ML-r2SCAN predicts that Cu2S2Sc [I4/mmm, tetragonal] has a small-sphere absorption in water over the 400–700 nm range of 15 μm²/μm³. ML-r²SCAN shifted to the HSE06 gap predicts that CCu2S4Zn [I-42m, tetragonal] has an ideal solar cell efficiency for a 0.5 μm thick absorber with direct absorption only of 11 %.